Surrogate-model predictions

We ran ML-r2SCAN+rVV10 on ScB2 (0001) grown on Nb (100) and found that its W_sep is 6.51 J m-2.

When Mn2Au (001) grown on Pr2O2Te (101) is calculated with ML-r2SCAN+rVV10 (remark: this method failed a lab check: work of separation), the W_sep is 1.25 J m-2.